Machine-learning estimates, not calculations

Formula  Theory  Remark  Result
hexagonal Pt2B(0001)/orthorhombic Ca3VN3(010) interface  estimated r2SCAN+rVV10  this method failed a lab check: work of separation  interface separation energy 1.8 J m-2
tetragonal Ir3Si(110)/cubic ZrRu(110) interface  estimated r2SCAN+rVV10  -  interface separation energy 5.62 J m-2
hexagonal HfB2(10-11)/bcc Mo(111) interface  estimated r2SCAN+rVV10  -  interface separation energy 3.98 J m-2
rhombohedral SrCN2(01-12)/delafossite CuCrO2(01-12) interface  estimated r2SCAN+rVV10  -  interface separation energy 0.95 J m-2
In2O3(0001) (corundum structure) with a Pb(001) overlayer  estimated r2SCAN+rVV10  this method failed a lab check: a work of adhesion's change between two substrates  work of interfacial separation per unit area 1.01 J m-2
cubic Fe4N(100)/NaCl-type LaBi(100) interface  estimated r2SCAN+rVV10  -  interface separation energy 1.99 J m-2
P-3m1 TiSe2(0001) on P6/mmm BaAg5(10-10)  estimated r2SCAN+rVV10  -  interface separation energy 1.33 J m-2
P63/m Si3N4(0001) on P-3m1 Nd2O3(0001)  estimated r2SCAN+rVV10  -  interface separation energy 3.08 J m-2
R-3 NaBiO3(0001) on P63/mmc GaS(0001)  estimated r2SCAN+rVV10  -  interface separation energy 0.23 J m-2
cubic YP(100)/cubic InSb(100) interface  estimated r2SCAN+rVV10  this method failed a lab check: work of separation  interface separation energy 0.68 J m-2
AlB2-type YSi2(10-11)/orthorhombic MoO3(100) interface  estimated r2SCAN+rVV10  this method failed a lab check: work of separation  interface separation energy 1.61 J m-2
P6/mmm CoSn(0001) on Pm-3m Cu3Au(100)  estimated r2SCAN+rVV10  -  interface separation energy 3.4 J m-2
hexagonal Ti(10-10)/hexagonal BeO(10-10) interface  estimated r2SCAN+rVV10  this method failed a lab check: work of separation  interface separation energy 1.73 J m-2
cubic AlSb(110)/perovskite GdGaO3(100) interface  estimated r2SCAN+rVV10  -  interface separation energy 0.92 J m-2
AuCu3-type TmIn3(111)/fluorite-type NiSi2(111) interface  estimated r2SCAN+rVV10  -  interface separation energy 1.97 J m-2
cubic PtP2(100)/matlockite-type PbBrF(001) interface  estimated r2SCAN+rVV10  -  interface separation energy 0.64 J m-2
hexagonal Ti(0001)/cubic MgTe2(100) interface  estimated r2SCAN+rVV10  this method failed a lab check: work of separation  interface separation energy 2.48 J m-2
orthorhombic Nb5B6(010)/cubic MgPd(111) interface  estimated r2SCAN+rVV10  -  interface separation energy 3.59 J m-2
B-ended MgB2(0001) (aluminium diboride type) with an Ag(111) overlayer  estimated r2SCAN+rVV10  this method has passed no lab check, and failed one on pairs that react  work of interfacial separation per unit area 2.75 J m-2
fcc Pd(100)/α-Pt2Si(101) interface  estimated r2SCAN+rVV10  -  interface separation energy 3.26 J m-2
hcp Lu(10-10)/orthorhombic Pb2OClF(010) interface  estimated r2SCAN+rVV10  this method failed a lab check: work of separation  interface separation energy 1.32 J m-2
Ca-ended CaSnO3(010) (orthorhombic perovskite type) with a Ti(0001) overlayer  estimated r2SCAN+rVV10  this method failed a lab check: a work of adhesion's change between two substrates  work of interfacial separation per unit area 2.09 J m-2
Pm-3m TaIr3(111) on P-62m Pd2Si(0001)  estimated r2SCAN+rVV10  -  interface separation energy 4.01 J m-2
R-3m RbSmS2(10-11) on P-3m1 CaMg2As2(10-11)  estimated r2SCAN+rVV10  -  interface separation energy 0.69 J m-2
Ia-3 La2O3(110) on Fd-3m Si(110)  estimated r2SCAN+rVV10  -  interface separation energy 1.91 J m-2
cubic LaMg2(111)/hexagonal NbB2(0001) interface  estimated r2SCAN+rVV10  -  interface separation energy 4.02 J m-2
P42/mnm MnF2(100) on F-43m AlP(110)  estimated r2SCAN+rVV10  -  interface separation energy 1.09 J m-2
tetragonal TaTe4(100)/tetragonal MoO2(100) interface  estimated r2SCAN+rVV10  -  interface separation energy 0.35 J m-2
F-43m AlSb(110) on I4/mmm Ba2PbO4(110)  estimated r2SCAN+rVV10  -  interface separation energy 1.9 J m-2
HfN(110) (rock salt type) with a Ti(0001) overlayer  estimated r2SCAN+rVV10  this method has passed no lab check, and failed one on pairs that react  work of interfacial separation per unit area 4.56 J m-2
I-42d AgInSe2(110) on I-42d CdSnAs2(110)  estimated r2SCAN+rVV10  -  interface separation energy 1.07 J m-2
rhombohedral Ba2PCl(0001)/orthorhombic AlO2H(100) interface  estimated r2SCAN+rVV10  -  interface separation energy 0.28 J m-2